Estimates, from a fitted model

For each compound: ML-estimated mean atomic volume [Å³/atom]; ML-estimated incompressibility [GPa]; ML-estimated thermal conductivity k [W/(m K)]
B4Ir4Pd = 11.0, 280, 15.4
BMo2Os = 12.5, 340, 26.8
V5Sb3 = 17.4, 80, 4.04
CsTa4Br11 = 28, 20, 1.18
PrGe2Pd = 20, 100, 15.0
RbMn4O8 = 12.2, 100, 3.76
MnH9Na3Br2Cl3O2 = 15.8, 18, 0.90
LiAg3Se2 = 20, 50, 0.406
AlAu2 = 16.1, 140, 37.1
Sr2Fe1.9Ga0.1H2OF10 = 12.2, 52, 1.80
Se4Ba3Bi4 = 34, 40, 7.4
V4SiTe4 = 22, 45, 1.78
TeH8Ag4O2F4 = 12.1, 28, 0.68
Pr0.99Yb0.01CuS2 = 19.9, 77, 1.25
Na8Si2S3O14 = 12.6, 48, 1.66
TeSbCl3F6 = 21, 13, 0.87
LaRu3C = 15.1, 190, 19.5
Zn2Al2H2OF10 = 10.2, 57, 2.66
C7H6ClFN2Se = 12.0, 12, 1.67
NaBaFeO3 = 15.7, 76, 2.21
Mg6Mn4O17Y2 = 10.2, 170, 3.03
NdSc0.8Gd0.2O3 = 13.3, 170, 2.35
TlPH4Cl4 = 21, 9, 0.61
NaCuCO3F = 11.4, 54, 2.58